At the ML-r2SCAN with HSE06's shift level, amorphous silicon strontium gallium oxide (Sr/(Si+Sr+Ga) = 0.42, Ga/(Si+Sr+Ga) = 0.14) (remark: a learned potential made the glass; this method failed a lab check) shows an estimated E_Tauc of 5.39 eV.